## amorphous Si68Ge15Nb12Ti5 oxide
ML-r²SCAN results
remark: a learned potential made the glass
static dielectric constant: 5.13